Neural-network predictions for real and hypothetical materials (not calculations).

With ML-DFT (PBEsol), we obtain for Co4Pd15Pt5Se4 in P-6m2 a shear modulus of 49 GPa.
Calculations on HgPd2Te3 in P-3m1 with ML-r2SCAN meta-GGA yield a shear modulus of 17.1 GPa.
Calculations on Ca₂LaPd in Cmcm with ML-r2SCAN meta-GGA yield a shear modulus of 13.9 GPa.
With ML-r2SCAN+rVV10, we obtain for VAsSe in Pnna a shear modulus of 50 GPa.
Calculations on ScRu₃B in P4mm with ML-r2SCAN meta-GGA yield a shear modulus of 101 GPa.
With ML-r2SCAN+rVV10, we obtain for Rb₃CuTe₂ in R-3c a shear modulus of 4.44 GPa.
With ML-r2SCAN meta-GGA, we obtain for Cu5As in Cmmm a shear modulus of 41.6 GPa.
Calculations on Ba₂SnGe₂O₇ in Pnma with ML-r2SCAN meta-GGA yield a shear modulus of 25.3 GPa.
Calculations on SnSbTe2I in P321 with ML-r2SCAN+rVV10 yield a shear modulus of 12.5 GPa.
Calculations on BaScZr₂B₄ in R-3m with ML-r2SCAN meta-GGA yield a shear modulus of 62 GPa.
Calculations on BH2N2O3 in P21/c with ML-r2SCAN meta-GGA yield a shear modulus of 11.7 GPa.
With ML-r2SCAN+U, we obtain for Li₃Fe₂O₅ in C2/c a shear modulus of 81 GPa.
Calculations on NaLi₃Ti₂O₆ in C2/m with ML-r2SCAN meta-GGA yield a shear modulus of 77 GPa.
With ML-r2SCAN+rVV10, we obtain for Nb₃SBr₇ in R3m a shear modulus of 20.8 GPa.
Calculations on As₂SiO₅ in C2/c with ML-r2SCAN+rVV10 yield a shear modulus of 18.4 GPa.
With ML-r2SCAN+rVV10, we obtain for Ag₂BaTe₂ in P-1 a shear modulus of 14.8 GPa.
Calculations on Na₆Lu₂Zn₆Bi₂O₁₇ in Cc with ML-r2SCAN meta-GGA yield a shear modulus of 42.8 GPa.
With ML-r2SCAN+rVV10, we obtain for Sc₉V₆As₉PtC in Pmm2 a shear modulus of 75 GPa.
Calculations on MnW₂Se₂O₄ in Pc with ML-r2SCAN+rVV10 yield a shear modulus of 41.0 GPa.
With ML-r2SCAN meta-GGA, we obtain for diholmium trisulfide in Pnma a shear modulus of 45.9 GPa.
With ML-r2SCAN meta-GGA, we obtain for Ca₂Ge₃P₃Pd₃O₁₇ in P31m a shear modulus of 44.5 GPa.
With ML-r2SCAN meta-GGA, we obtain for YCr₂Te₄ in C2/m a shear modulus of 24.5 GPa.
With ML-r2SCAN+rVV10, we obtain for KZn₃InO₅ in I-4 a shear modulus of 28.9 GPa.
With ML-r2SCAN meta-GGA, we obtain for Ca₂Pd₂Sn in P4/mbm a shear modulus of 26.7 GPa.